Approximate values from a learned model for materials that may not exist (not simulated directly):

compound & space group & method & remark & result \\
\hline
NbGa$_3$ in contact with c-BN(001) & - & ML-r2SCAN with HSE06 band edges & this method failed a lab check & Schottky barrier Φ$_n$ 3.10 eV \\
amorphous Ta64Sr18As18 oxide & - & ML-HSE & a learned potential made the glass & estimated bandgap with tail states 4.70 eV \\
melt-quenched amorphous Si$_{0.57}$Ge$_{0.24}$Ta$_{0.19}$O$_{2.095}$ & - & ML-r2SCAN+rVV10 & a learned potential made the glass & tensile modulus 62 GPa \\
SmThGe$_2$ & Amm2 & ML-GGA-PBEsol & - & modulus of rigidity 47.0 GPa \\